Calculated results with some random noise added

Calculations on a nearest-neighbor pair of substitutional zirconium on the aluminum sublattice and calcium at an aluminum site in wurtzite AlN with approximate HSE06 yield a charge-conserving binding energy for Ca_Al(-1) + Zr_Al(0) → Ca_Al–Zr_Al(-1) of 0.83 eV.